Estimated by a model fitted to DFT

tetragonal pentatungsten trisilicide (110) deposited on rhombohedral ScAlCO(011̄2) / ML-estimated r²SCAN+rVV10 (remark: this method failed a lab check: work of separation) / work of separation per unit area 1.9 J m-2
trigonal tantalum hemicarbide (101̄0) deposited on rhombohedral NaScO₂(101̄4) / ML-estimated r²SCAN+rVV10 (remark: this method failed a lab check: work of separation) / work of separation per unit area 2.06 J m-2
rutile iridium oxide (100) deposited on α-W(100) / ML-estimated r²SCAN+rVV10 / work of separation per unit area 5.45 J m-2
tetragonal barium titanate (110) deposited on cubic boron nitride (110) / ML-estimated r²SCAN+rVV10 / work of separation per unit area 1.53 J m-2
YLF(101) with a nickel monoaluminide (110) overlayer / ML-estimated r²SCAN+rVV10 (remark: this method failed a lab check: a work of adhesion's change between two substrates) / interface separation energy 0.47 J m-2
Pnma SrNbO3(101) on P4/mmm MnPd(101) / ML-estimated r²SCAN+rVV10 / work of separation per unit area 2.38 J m-2
orthorhombic Fe₃Al₂Si₄(021) deposited on hexagonal indium nitride (101̄0) / ML-estimated r²SCAN+rVV10 (remark: this method failed a lab check: work of separation) / work of separation per unit area 2.45 J m-2
L21 Co₂FeAl(110) deposited on orthorhombic iridium monosilicide (010) / ML-estimated r²SCAN+rVV10 / work of separation per unit area 3.98 J m-2
hexagonal NbAu₂(112̄0) deposited on cubic ceria(111) / ML-estimated r²SCAN+rVV10 (remark: this method failed a lab check: work of separation) / work of separation per unit area 2.03 J m-2
cubic PtAl(110) deposited on body-centered tetragonal indium(001) / ML-estimated r²SCAN+rVV10 / work of separation per unit area 2.23 J m-2
cubic Ir₃Ge₇(110) deposited on tetragonal pentaniobium trisilicide (110) / ML-estimated r²SCAN+rVV10 / work of separation per unit area 3.72 J m-2
Pm-3m LaCd(100) on P63/mmc MoS2(0001) / ML-estimated r²SCAN+rVV10 (remark: this method failed a lab check: work of separation) / work of separation per unit area 1.53 J m-2
AgMg(110) on WO3(−101) (monoclinic tungsten trioxide structure) / ML-estimated r²SCAN+rVV10 (remark: this method failed a lab check: a work of adhesion's change between two substrates) / interface separation energy 1.28 J m-2
tetragonal dihafnium silicide (001) deposited on β′-NbRu(101) / ML-estimated r²SCAN+rVV10 / work of separation per unit area 4.34 J m-2
orthorhombic Ag₅SbS₄(010) deposited on silica(100) (P4₃2₁2) / ML-estimated r²SCAN+rVV10 / work of separation per unit area 1.97 J m-2
Fm-3m Pt(100) on Fm-3m ScSb(100) / ML-estimated r²SCAN+rVV10 / work of separation per unit area 3.3 J m-2